Estimates from a network trained on simulations (not first-principles results).

1. OsHgKO₄ in Cmcm, #63: ML-r2SCAN+rVV10 hole mass 2.5 m0